# Values estimated by a neural network for possibly hypothetical materials (not first-principles results)

## In4Al2Sr3Si4 (space group R3m)
ML-r2SCAN meta-GGA results
imaginary dielectric function ε2 (interband only) at 0.5 eV: 22.3

## W2Ru5Ir (space group I4/mmm)
ML-r2SCAN meta-GGA results
magnitude of the spin polarization at the Fermi level: 5.1 %

## MnZn3Au2 (space group Cmmm)
ML-r2SCAN meta-GGA results
normalized volume derivative of the magnetic moment, (V/M)(dM/dV): 0.51

## Ca2TeI2 (space group R-3m)
ML-r²SCAN+rVV10 results
valence-band density-of-states effective mass: 1.68 m_0

## V2TiSrO8 (space group C2/m), (110) slab
ML-r2SCAN meta-GGA results
occupied surface-state energy referenced to the valence band top: 0.489 eV

## WCdO3F2 (space group P2_1), H_i center, under the most favorable growth conditions for the defect
ML-r²SCAN with HSE06 band edges results
remark: further charges may be stable
ΔEf(q = 0) with the Fermi energy at the VBM: 1.32 eV

## Na2CaMgP2O8 (space group C2/c), evaluated at temperature T = 300 K
ML-r2SCAN meta-GGA results
κph: 2.01 W/(m K)

## Zn2Ti4Tm (space group P4_2/mnm)
ML-r2SCAN meta-GGA results
elastic stiffness constant C33: 150 GPa

## SFeCo2 (space group R-3m)
ML-r2SCAN meta-GGA results
density of states at the Fermi energy: 0.530 per eV per atom

## Ag3Zn13 (space group Amm2)
ML-r2SCAN meta-GGA results
θD: 265 K

## FeNiLaGe2 (space group I-4m2)
ML-r2SCAN meta-GGA results
magnitude of the spin polarization at the Fermi level: 0.0 %

## Cu6Tl4O5 (space group P31c)
ML-r²SCAN+U results
predicted direct-gap volume deformation potential aV: 0.45 eV

## Sr6In3P2N4Cl3 (space group Pmn21)
ML-r²SCAN+rVV10 results
cohesive energy of the solid: 4.14 eV per atom

## ScNbGe2 (space group Fm-3m)
ML-r2SCAN meta-GGA results
Young's modulus of elasticity: 112 GPa

## NiMgCl4 (space group C2)
ML-r²SCAN+U and HSE06 results
maximum longitudinal piezoelectric strain constant: 0.9 pC/N

## S3Ta (space group Immm)
ML-r2SCAN meta-GGA results
ħω_p,min: 1.09 eV